## GeTe₄Y (space group Cmc2₁)
ML-r2SCAN+rVV10 results
bulk modulus −V(∂P/∂V): 24 GPa

## Ag₂Ca₂Sr (space group P4/mbm)
ML-r2SCAN results
bulk modulus −V(∂P/∂V): 31 GPa

## CrGe₃Mg (space group P6₃/mmc)
ML-r2SCAN results
bulk modulus −V(∂P/∂V): 72 GPa

## C₄Gd (space group P4/mbm)
ML-r2SCAN results
bulk modulus −V(∂P/∂V): 137 GPa

## BiHg₃O₃ (space group I4₁)
ML-r2SCAN results
bulk modulus −V(∂P/∂V): 43 GPa

## CaCoSc₂Si₂ (space group P4̄m2)
ML-r2SCAN results
bulk modulus −V(∂P/∂V): 74 GPa

## mercuric oxide (space group Pnma)
ML-r2SCAN+rVV10 results
bulk modulus −V(∂P/∂V): 40 GPa

## ScGaBSb3 (space group Imm2)
ML-r2SCAN+rVV10 results
bulk modulus −V(∂P/∂V): 63 GPa